Estimates for ideal, clean interfaces

surrogate r2SCAN+rVV10 predicts that YPt3(100) on a GaAs(110) substrate (remark: this method failed a lab check: work of separation) has an ideal work of separation (W_sep) of 3 J m-2.
surrogate r2SCAN+rVV10 gives Mo2B(001) on a TiC(100) substrate an ideal work of separation (W_sep) of 4.11 J m-2.
surrogate r2SCAN+rVV10 predicts that Im-3m Fe(110) on Pm-3n Nb3Au(111) has an ideal work of separation (W_sep) of 4.23 J m-2.
surrogate r2SCAN+rVV10 gives a film of Mo(110) on LiAlO2(100) (γ-LiAlO2 type) (remark: this method failed a lab check: a work of adhesion's change between two substrates) a separation work of 1.17 J m-2.